Surrogate-model predictions

* Cmcm NbB(111) on P-3m1 Zr5Te6(10-10): surrogate r2SCAN+rVV10 ideal work of separation 2.47 J m-2
* bcc cesium(100) on top of cubic Co2MnGa(100): surrogate r2SCAN+rVV10 ideal work of separation 1.13 J m-2
* cubic cobalt aluminide (100) on top of cubic YPd3(100): surrogate r2SCAN+rVV10 ideal work of separation 5.14 J m-2
* tetragonal CuBSe2(110) on top of cubic lithium bromide (100): surrogate r2SCAN+rVV10 ideal work of separation 0.22 J m-2
* aluminum(001)–aluminum fluoride (01−12) interface: surrogate r2SCAN+rVV10 (remark: this method failed a lab check: a work of adhesion's change between two substrates) ideal work of separation 0.36 J m-2
* cubic TbHg(100) on top of α-Ga(001): surrogate r2SCAN+rVV10 ideal work of separation 2.42 J m-2
* rhombohedral diyttrium carbide (0001) on top of tetragonal titanium aluminide (001): surrogate r2SCAN+rVV10 ideal work of separation 2.72 J m-2
* cubic lanthanum dihydride (111) on top of orthorhombic YGe(010): surrogate r2SCAN+rVV10 ideal work of separation 1.63 J m-2
* hexagonal niobium gallium carbide (0001) on top of tetragonal Zr3Te(110): surrogate r2SCAN+rVV10 ideal work of separation 4.39 J m-2
* fcc platinum(111) on top of hexagonal chromium antimonide (0001): surrogate r2SCAN+rVV10 ideal work of separation 4.04 J m-2
* C2/m NbAs2(001) on Fm-3m CdF2(110): surrogate r2SCAN+rVV10 (remark: this method failed a lab check: work of separation) ideal work of separation 1.97 J m-2
* cubic SrTl(100) on top of orthorhombic potassium peroxide (111): surrogate r2SCAN+rVV10 (remark: this method failed a lab check: work of separation) ideal work of separation 0.49 J m-2
* B2 HoMg(100) on top of tetragonal lanthanum oxybromide (001): surrogate r2SCAN+rVV10 (remark: this method failed a lab check: work of separation) ideal work of separation 0.61 J m-2
* P63/mmc PtSn(10-10) on R-3m CdCN2(11-20): surrogate r2SCAN+rVV10 (remark: this method failed a lab check: work of separation) ideal work of separation 0.94 J m-2
* orthorhombic rhodium(III) sulfide (100) on top of tetragonal strontium hydride bromide (001): surrogate r2SCAN+rVV10 ideal work of separation 0.63 J m-2
* P42/mnm IrO2(101) on F-43m SiC(100): surrogate r2SCAN+rVV10 (remark: this method failed a lab check: work of separation) ideal work of separation 5.38 J m-2
* monoclinic PbTi3O7(100) on top of cubic SiGe(110): surrogate r2SCAN+rVV10 ideal work of separation 1.33 J m-2
* cubic V3Sn(100) on top of tetragonal zinc germanium phosphide (100): surrogate r2SCAN+rVV10 (remark: this method failed a lab check: work of separation) ideal work of separation 2.77 J m-2
* cobalt(0001)–α-cristobalite-type silica(001) interface: surrogate r2SCAN+rVV10 (remark: this method failed a lab check: a work of adhesion's change between two substrates) ideal work of separation 2.03 J m-2
* CaCu5-type ThIr5(10-10) on top of cubic niobium-tin(100): surrogate r2SCAN+rVV10 ideal work of separation 5.43 J m-2
* cubic cobalt aluminide (110) on top of orthorhombic LaAsTe(101): surrogate r2SCAN+rVV10 (remark: this method failed a lab check: work of separation) ideal work of separation 1.3 J m-2
* rhombohedral bismuth(01-12) on top of trigonal gallium phosphate (10-12): surrogate r2SCAN+rVV10 (remark: this method failed a lab check: work of separation) ideal work of separation 0.77 J m-2
* α-NdB3O6(10-1) on top of perovskite praseodymium scandate (101): surrogate r2SCAN+rVV10 ideal work of separation 1.61 J m-2
* gold(111)–Ti-terminated titanium silicon carbide (0001) interface: surrogate r2SCAN+rVV10 (remark: this method has passed no lab check, and failed one on pairs that react) ideal work of separation 4.58 J m-2
* orthorhombic V3B4(001) on top of tetragonal InGaAs2(001) [zincblende (100)]: surrogate r2SCAN+rVV10 (remark: this method failed a lab check: work of separation) ideal work of separation 2.64 J m-2
* tetragonal InGaAs2(001) [zincblende (100)] on top of orthorhombic strontium pyroniobate (010): surrogate r2SCAN+rVV10 ideal work of separation 0.62 J m-2
* body-centered tetragonal indium(110) on top of spinel magnesium indium sulfide (100): surrogate r2SCAN+rVV10 (remark: this method failed a lab check: work of separation) ideal work of separation 0.84 J m-2
* orthorhombic AuSn4(010) on top of cubic Li2AgSb(100): surrogate r2SCAN+rVV10 (remark: this method failed a lab check: work of separation) ideal work of separation 1.07 J m-2
* Pm-3m Cu3Au(100) on P63/mmc Mo2GaC(0001): surrogate r2SCAN+rVV10 ideal work of separation 4.59 J m-2
* Pm-3m CsAu(110) on Fm-3m SrS(100): surrogate r2SCAN+rVV10 ideal work of separation 0.39 J m-2
* Fddd TiSi2(010) on Im-3m Li(110): surrogate r2SCAN+rVV10 ideal work of separation 1.81 J m-2
* cubic boron phosphide (110) on top of cubic SiC2N4(100): surrogate r2SCAN+rVV10 ideal work of separation 1.02 J m-2